Estimated by a model fitted to DFT

Calculations on R-3m MgAl2Se4 (0001)/Pnma SrIn2O4 (001) with ML-estimated r2SCAN+rVV10 yield a separation work of 0.38 J/m^2.
Calculations on the Be (0001)/W5Si3-structured W5Si3 (101) interface with ML-estimated r2SCAN+rVV10 (remark: this method has passed no lab check, and failed one on pairs that react) yield an ideal work of separation (W_sep) of 3.36 J/m^2.
Calculations on Pnnm CrB4 (101)/Fm-3m HoS (100) with ML-estimated r2SCAN+rVV10 yield a separation work of 2.29 J/m^2.
With ML-estimated r2SCAN+rVV10, we obtain for P63/mmc AuSn (0001)/F-43m AlP (110) (remark: this method failed a lab check: work of separation) a separation work of 1.3 J/m^2.
With ML-estimated r2SCAN+rVV10, we obtain for Cmcm FeAl6 (001)/C2/m In2Ge2O7 (010) (remark: this method failed a lab check: work of separation) a separation work of 2.53 J/m^2.
Calculations on P63/mmc Ta4AlC3(0001) on Immm RbO(013) with ML-estimated r2SCAN+rVV10 (remark: this method failed a lab check: work of separation) yield a separation work of 0.32 J/m^2.
Calculations on Cmmm Nb5B6 (010)/Fm-3m LaTe (100) with ML-estimated r2SCAN+rVV10 yield a separation work of 2.33 J/m^2.
With ML-estimated r2SCAN+rVV10, we obtain for P6322 Ni3N (10-11)/R-3m Al4C3 (0001) (remark: this method failed a lab check: work of separation) a separation work of 3.02 J/m^2.
Calculations on Imm2 Cu2GeTe3 (010)/Pm-3m NbO (110) with ML-estimated r2SCAN+rVV10 yield a separation work of 2.1 J/m^2.
With ML-estimated r2SCAN+rVV10, we obtain for F-43m InP (110)/P42/mnm MgF2 (101) a separation work of 0.36 J/m^2.
Calculations on P-3m1 Sb2Te(0001) on Im-3m Nb(110) with ML-estimated r2SCAN+rVV10 yield a separation work of 2.3 J/m^2.
With ML-estimated r2SCAN+rVV10, we obtain for Fm-3m Cu (100)/P4/nmm LaOBr (001) (remark: this method failed a lab check: work of separation) a separation work of 0.44 J/m^2.
With ML-estimated r2SCAN+rVV10, we obtain for Pm-3m TiTc (110)/Fm-3m CaO (100) (remark: this method failed a lab check: work of separation) a separation work of 0.96 J/m^2.
Calculations on P6322 Ni3N (11-21)/P-3m1 Ho2O2Se (0001) with ML-estimated r2SCAN+rVV10 (remark: this method failed a lab check: work of separation) yield a separation work of 1.45 J/m^2.
With ML-estimated r2SCAN+rVV10, we obtain for Fd-3m MgRh2O4 (100)/Fm-3m CaSe (100) a separation work of 1.89 J/m^2.
With ML-estimated r2SCAN+rVV10, we obtain for Pnma TiB(210) on P63/mmc Lu(10-10) a separation work of 3 J/m^2.